Surrogate-model predictions

Within ML-predicted DFT-HSE06, the (S_O–F_O) defect complex in low quartz (O2Si) is found to have an Eb (isolated defects minus complex) for F_O^+1 + S_O^+1 ⇌ (F_O-S_O)^+2 of -0.47 eV. Cd on Ga's site next to interstitial K in β-Ga2O3 in C2/m was studied in estimated DFT-HSE06 (remark: shallow levels aren't counted), where its donor level (0/+1) below Ec equals 3.63 eV. Within ML-estimated DFT-HSE06, Mn on Ga's site next to Zn on Ga's site in wurtzite GaN in P63mc (remark: shallow levels aren't counted) is found to have a double acceptor level (-2/-1) above Ev of 2.28 eV. The (Te_O–Fe_Al) defect complex in θ-Al2O3 in #12 was studied in surrogate DFT-HSE06 (remark: shallow levels aren't counted), where its transition level (+3/+4) above Ev equals 0.14 eV.